monoclinic OZrTe$_{4}$ in P2/m, #10; ML-r2SCAN+rVV10; interband ε2 (0.75 eV) 7.6
hexagonal ScSb$_{6}$GeP$_{3}$ in P$\bar{6}$, #174; ML-DFT-r2SCAN; interband ε2 (0.75 eV) 19.7
Mo4Ni3 in P6/mmm; ML-DFT-r2SCAN; interband ε2 (0.75 eV) 89
cubic Sr$_{6}$Si$_{2}$ON in Fm$\bar{3}$m, #225; ML-r2SCAN+rVV10; interband ε2 (0.75 eV) 3.62
tetragonal Zr$_{2}$NbIr intermetallic in P4/mmm, #123; ML-DFT-r2SCAN; interband ε2 (0.75 eV) 62
orthorhombic niobium molybdenum oxide Nb$_{9}$MoO$_{25}$ in Pmma, #51; ML-r2SCAN+U; interband ε2 (0.75 eV) 0.64
Y4BGeTe2 in P2/m; ML-r2SCAN+rVV10; interband ε2 (0.75 eV) 6.7
orthorhombic Mn$_{4}$InCo$_{5}$GePd$_{5}$ in Pbam, #55; ML-DFT-r2SCAN; interband ε2 (0.75 eV) 29.1
monoclinic Sr$_{5}$Ga$_{3}$BPt$_{6}$Rh$_{7}$ in P2$_{1}$/c, #14; ML-DFT-r2SCAN; interband ε2 (0.75 eV) 47.2
orthorhombic Pt$_{5}$Mn intermetallic in Cmmm, #65; ML-DFT-r2SCAN; interband ε2 (0.75 eV) 78
orthorhombic Y$_{9}$Mg$_{3}$ZnRu$_{2}$ intermetallic in Fmmm, #69; ML-DFT-r2SCAN; interband ε2 (0.75 eV) 45.8
tetragonal HfNbHg$_{2}$Bi$_{2}$ intermetallic in P4mm, #99; ML-DFT-r2SCAN; interband ε2 (0.75 eV) 29.2
orthorhombic CaMg$_{4}$Cu intermetallic in Pmma, #51; ML-DFT-r2SCAN; interband ε2 (0.75 eV) 45.9
YW3Ge4 in Cmmm; ML-DFT-r2SCAN; interband ε2 (0.75 eV) 34.5
orthorhombic actinium lutetium telluride Ac$_{4}$LuTe$_{5}$ in Cmm2, #35; ML-r2SCAN+rVV10; interband ε2 (0.75 eV) 15.5
orthorhombic Sc$_{4}$Ta$_{5}$In$_{2}$Co$_{5}$B$_{4}$ in Cmmm, #65; ML-DFT-r2SCAN; interband ε2 (0.75 eV) 35.1